# A fitted model's guesses for known or invented materials (not simulated directly)

1. Ge0.36P0.19Se0.45 glass: ML-r2SCAN+rVV10 (remark: a learned potential made the glass) dens. 4.3 g/cm3
2. amorphous N94B6 oxynitride with 90% N: ML-r2SCAN+rVV10 (remark: a learned potential made the glass) dens. 3.2 g/cm3
3. amorphous Te61Fe39 oxynitride with 32% N: ML-r2SCAN+rVV10 (remark: a learned potential made the glass) dens. 5.3 g/cm3
4. Fe0.54Zr0.09Ta0.08B0.29 glass: ML-r2SCAN (remark: a learned potential made the glass) dens. 8.2 g/cm3
5. amorphous Ta85Mg10Al5 oxide: ML-r2SCAN+rVV10 (remark: a learned potential made the glass) dens. 7.2 g/cm3
6. silicon yttrium aluminum oxynitride glass (Y/(Si+Y+Al) = 0.27, Al/(Si+Y+Al) = 0.26, N/(N+O) = 0.7): ML-r2SCAN+rVV10 (remark: a learned potential made the glass) dens. 3.7 g/cm3
7. amorphous Al33La32Y27Ge8 oxide: ML-r2SCAN+rVV10 (remark: a learned potential made the glass) dens. 5.0 g/cm3
8. Al0.75Ta0.15Cu0.1 glass: ML-r2SCAN (remark: a learned potential made the glass) dens. 5.8 g/cm3
9. Hf0.4Al0.31Lu0.18Si0.11O1.76 glass: ML-r2SCAN+rVV10 (remark: a learned potential made the glass) dens. 7.0 g/cm3
10. Si0.47Zr0.3Al0.23O1.89 glass: ML-r2SCAN+rVV10 (remark: a learned potential made the glass) dens. 3.3 g/cm3
11. Bi0.2Te0.41Se0.39 glass: ML-r2SCAN+rVV10 (remark: a learned potential made the glass) dens. 5.8 g/cm3
12. Ge0.33B0.43Se0.24 glass: ML-r2SCAN+rVV10 (remark: a learned potential made the glass) dens. 4.5 g/cm3
13. amorphous Al92Co8 oxide: ML-r2SCAN+rVV10 (remark: a learned potential made the glass) dens. 3.4 g/cm3
14. amorphous Sn60Zn27Ga13 oxide: ML-r2SCAN+rVV10 (remark: a learned potential made the glass) dens. 6.3 g/cm3
15. Ga0.15Ag0.03Te0.82 glass: ML-r2SCAN+rVV10 (remark: a learned potential made the glass) dens. 5.7 g/cm3
16. bismuth titanium aluminum oxynitride glass (Ti/(Bi+Ti+Al) = 0.37, Al/(Bi+Ti+Al) = 0.04, N/(N+O) = 0.5): ML-r2SCAN+rVV10 (remark: a learned potential made the glass) dens. 6.9 g/cm3
17. Al0.73Hf0.21Si0.06O1.64 glass: ML-r2SCAN+rVV10 (remark: a learned potential made the glass) dens. 4.8 g/cm3
18. zinc yttrium oxynitride glass (Y/(Zn+Y) = 0.44, N/(N+O) = 0.22): ML-r2SCAN+rVV10 (remark: a learned potential made the glass) dens. 5.3 g/cm3
19. Ge0.19P0.04Se0.65S0.12 glass: ML-r2SCAN+rVV10 (remark: a learned potential made the glass) dens. 3.9 g/cm3
20. amorphous Ge52Se18Te30: ML-r2SCAN+rVV10 (remark: a learned potential made the glass) dens. 5.3 g/cm3
21. Co0.61Ga0.23Fe0.16 glass: ML-r2SCAN (remark: a learned potential made the glass) dens. 8.5 g/cm3
22. Sn0.79Ge0.21O2 glass: ML-r2SCAN+rVV10 (remark: a learned potential made the glass) dens. 6.1 g/cm3
23. hafnium strontium aluminum oxynitride glass (Sr/(Hf+Sr+Al) = 0.33, Al/(Hf+Sr+Al) = 0.22, N/(N+O) = 0.47): ML-r2SCAN+rVV10 (remark: a learned potential made the glass) dens. 6.6 g/cm3
24. In0.87Hf0.1Ga0.03O1.55 glass: ML-r2SCAN+rVV10 (remark: a learned potential made the glass) dens. 7.1 g/cm3